Estimated by a model fitted to DFT

ML-estimated r2SCAN+rVV10 gives the Ge4As2Te7(0001)/LaGaO3(110) interface a work of separation W_sep of 0.29 J/m2.